Surrogate-model predictions

* alpha-quartz SiO2 in P3221, Ge substituting for Si as a nearest neighbour of a single Zn atom replacing Si: ML-predicted HSE06 (remark: shallow levels aren't counted) (-1/-2) level measured from the valence band maximum 2.82 eV
* 3C-SiC in F-43m, one Co atom in place of a host C atom next to Sb at a site normally held by C: estimated HSE06 (remark: shallow levels aren't counted) +2/+1 level relative to the VBM 0.9 eV
* HfO2 in Pca21, La on the Hf site paired with a Na atom at an interstitial site: surrogate HSE06 (remark: shallow levels aren't counted) transition level for +1/0 relative to the VBM 0.6 eV
* wurtzite AlN in P63mc, I on N's site next to Ti on Al's site: ML-estimated HSE06 (remark: shallow levels aren't counted) transition level above valence band (0/-1) 5.06 eV
* rutile GeO2, Cu_Ge substitutional defect with substitutional As on the Ge site as its nearest neighbour: ML-predicted HSE06 (remark: shallow levels aren't counted) +1/0 thermodynamic level (from VBM) 0.48 eV
* h-BN in P63/mmc, C_N-Ge_B pair: ML-HSE06 (remark: shallow levels aren't counted) ε(0/-2) referenced to the valence band edge 4.79 eV
* α-BeO, extra, interstitial Cr atom beside In substituting for Be: ML-estimated HSE06 (remark: shallow levels aren't counted) +1/0 ionization level above the VBM 6.89 eV
* α-Al2O3, Li on Al's site next to a vacancy of O: ML-estimated HSE06 (remark: shallow levels aren't counted) energy of the 0/-1 transition above the valence band top 4.63 eV